Formula, Functional, Remark, Density [g/cm³]
non-crystalline Si₃₂.₂Al₇.₁O₃₂.₂N₂₈.₅, ML-r2SCAN+rVV10, a learned potential made the glass, 2.80